However they are worded, all statements below give machine-learned estimates of the named method's results, not calculations or measurements. Some random noise has been added.

As for a pair made of lithium on the zirconium site and yttrium on the zirconium site in monoclinic ZrO2, the binding energy (positive if they attract) (between neutral defects) with ML-estimated HSE comes out at -0.6 eV.
Estimated binding energy (positive if they attract) (between neutral defects) for the vacancy–Sb complex (V_Sc–Sb_O) in C-type scandium oxide (ML-estimated HSE): about 7.3 eV.
If ML-estimated HSE is used for a S–Li defect pair (S(O)–Li(Si)) in sinoite (disilicon dinitride oxide), the resulting binding energy (positive if they attract) (between neutral defects) is about 2.3 eV.
In the case of the P_C-Ru_i associate in zinc-blende SiC, the binding energy (positive if they attract) (between neutral defects) from ML-estimated HSE is 0.63 eV.
With the ML-estimated HSE functional, the binding energy (positive if they attract) (between neutral defects) for a Re substitutional on Si adjacent to a Ru substitutional on Si in zinc-blende Si0.5Ge0.5 (ordered arrangement of the alloy atoms) works out to 0.7 eV.
At the ML-estimated HSE level, the attachment energy (one extra neutral interstitial joining a neutral cluster, positive if bound) for the complex formed when one Al atom in an interstitial position joins the vacancy-dopant cluster S3V in Si-I is 3.0 eV.
What does ML-estimated HSE give for the pair binding energy (neutral pair from neutral constituents, positive = bound) of In substituting for Ge neighboring P substituting for Si in zincblende SiGe (long-range-ordered alloy)? 1.94 eV.
With ML-estimated HSE, the binding energy (positive if they attract) (between neutral defects) for Mg on Si's site next to interstitial Zn in zinc-blende SiGe (F-43m, an ordered alloy) is about 1.9 eV.
According to ML-estimated r2SCAN+rVV10, the relaxed separation energy per unit area for Re (0001) on wolframite-type MgWO4 (-111) with Cr at 0.58 monolayer coverage between them (remark: this method failed a lab check: a work of adhesion's change between two substrates) equals about 1.8 J/m².
With ML-estimated r²SCAN, the work of separation (relaxed, with the impurity staying on whichever surface gives the lower energy) for an overlayer of Ag (111) on α-MoB-type MoB (112) with 3.5 F atoms per square nanometre at the buried interface (remark: not checked against measurements) is about 1.0 J/m².
Note on single-layer WSe2 with an added Co atom on top of the layer sitting right next to Si at a site normally held by Se: neutral-pair binding energy (positive when the pair is more stable than its separate neutral parts) with ML-estimated HSE is about 2.41 eV.
The short answer is that the ML-estimated HSE binding energy (positive if they attract) (between neutral defects) for the Mg_Ge–Au_i pair in zinc-blende SiGe (alloy in an ordered configuration) is about 3.0 eV.
With exchange and correlation described by ML-estimated r²SCAN, the segregation energy (best interface site versus semiconductor bulk, negative values favour pile-up) for B substituting for Ge where Gd5Si3 meets Ge (111) (remark: an idealized interface) is about -0.7 eV.
The entry for NiAl (110) on MnP-type NiSi (111) with 6.2 atoms of C per square nanometre where the two meet (remark: this method has passed no lab check, and failed one on pairs that react) records the ML-estimated r2SCAN+rVV10 work of separation (relaxed, with the impurity staying on whichever surface gives the lower energy) as 2.9 J/m².
ML-estimated r²SCAN predicts the segregation energy (energy change on moving the dopant from inside the semiconductor to its most stable interface site) for an interface between amorphous La0.8Si0.2O1.6 and Si (001) containing the Ag interstitial (remark: an idealized interface; a learned potential made the glass) to be -0.6 eV.
Question: For the BeZnV complex in diamond cubic silicon (#227), what is the total binding energy (fully separated minus clustered, neutral charge states throughout) in ML-estimated HSE? Answer: 3.3 eV.
